## triclinic InB2N3 [P1]
ML-r²SCAN results
distance to the next valence band: 0.410 eV